ML estimates for known or invented materials (not first-principles results):

Calculations on rhombohedral AlTiYCa3SrO12 in R3 with ML-r2SCAN yield a highest phonon frequency of 911 cm-1.
With ML-r2SCAN and PBEsol+U, we obtain for MgThTaSe4 in Cm a largest longitudinal d of 6.7 pC/N.
With ML-r2SCAN+rVV10 shifted to the HSE06 gap, we obtain for triclinic SnC5ONH4SeCl in P-1 a birefringence at 589 nm of 0.47.
Calculations on SrCa5GaSi5Ni3 in P3m1 with ML-r2SCAN yield a resistivity times mean free path of 24.9 ×10⁻¹⁶ Ω m².